Values estimated by a neural network for materials that may not exist

Calculations on crystalline ZrAl on amorphous ZrO2 with 2 O/nm² between them with ML-DFT (r2SCAN) (remark: a learned potential made the glass) yield an unrelaxed work of separation of 3.70 J/m^2. With ML-DFT (r2SCAN), we obtain for ZrMn on amorphous ZrO2 (remark: a learned potential made the glass) an unrelaxed work of separation of 3.77 J/m^2. With ML-DFT (r2SCAN), we obtain for the a-HfO$_{2}$–TcZr interface, with 7 interfacial O atoms per nm² (remark: a learned potential made the glass) an unrelaxed work of separation of 3.40 J/m^2. With ML-DFT (r2SCAN), we obtain for the a-HfO$_{2}$–Y$_{3}$Ru interface, with 2 interfacial O atoms per nm² (remark: a learned potential made the glass) an unrelaxed work of separation of 3.67 J/m^2. Calculations on the a-ZrO$_{2}$–crystalline NbW interface with ML-DFT (r2SCAN) (remark: a learned potential made the glass) yield an unrelaxed work of separation of 3.30 J/m^2. Calculations on the a-ZrO$_{2}$–Fe$_{3}$Ni interface with ML-DFT (r2SCAN) (remark: a learned potential made the glass) yield an unrelaxed work of separation of 2.13 J/m^2. With ML-DFT (r2SCAN), we obtain for the a-ZrO$_{2}$–crystalline NbZrN$_{2}$ interface, with 2 interfacial O atoms per nm² (remark: a learned potential made the glass) an unrelaxed work of separation of 4.35 J/m^2. With ML-DFT (r2SCAN), we obtain for the a-Al$_{2}$O$_{3}$–crystalline W$_{3}$Ta interface (remark: a learned potential made the glass) an unrelaxed work of separation of 2.79 J/m^2. With ML-DFT (r2SCAN), we obtain for the a-ZrO$_{2}$–crystalline RuTa interface, with 4.5 interfacial O atoms per nm² (remark: a learned potential made the glass) an unrelaxed work of separation of 3.47 J/m^2. Calculations on the a-ZrO$_{2}$–crystalline W$_{3}$Al interface with ML-DFT (r2SCAN) (remark: a learned potential made the glass) yield an unrelaxed work of separation of 3.10 J/m^2. Calculations on the a-ZrO$_{2}$–crystalline Ta$_{3}$Zr interface, with 7 interfacial O atoms per nm² with ML-DFT (r2SCAN) (remark: a learned potential made the glass) yield an unrelaxed work of separation of 2.76 J/m^2. With ML-DFT (r2SCAN), we obtain for crystalline Zr3Nb on amorphous HfSiO4 (remark: a learned potential made the glass) an unrelaxed work of separation of 3.07 J/m^2.